Properties predicted by machine learning:

Ni13Hf3B2 (space group P6/mmm, #191) by ML-r2SCAN => incompressibility 215 GPa
MgCu2SiS4 (space group I-42m) by ML-r2SCAN => incompressibility 81 GPa
Na15CuSi16O16N16 (space group P1) by ML-r2SCAN => incompressibility 119 GPa
Ag2Cu2S3 (space group I41/amd, #141) by ML-r2SCAN => incompressibility 69 GPa
Sn3CoZnScGd (space group P4/mmm, #123) by ML-r2SCAN => incompressibility 80 GPa
Sn2Ga2Zn (space group P4/mbm, #127) by ML-r2SCAN => incompressibility 54 GPa
W2Ba3O7 (space group I4/mmm, #139) by ML-r2SCAN => incompressibility 149 GPa
Fe8Ge7Rh3O27 (space group Pmma, #51) by ML-r2SCAN+U+rVV10 => incompressibility 169 GPa
Cu9Ti3Sc3ZrHf2 (space group P-62m, #189) by ML-r2SCAN => incompressibility 118 GPa
Ru2LuSiC (space group Cmcm, #63) by ML-r2SCAN+U => incompressibility 202 GPa
Fe15Yb7Si10 (space group Pm, #6) by ML-r2SCAN => incompressibility 95 GPa
LiGeSe (space group C2/c) by ML-r2SCAN+rVV10 => incompressibility 36.4 GPa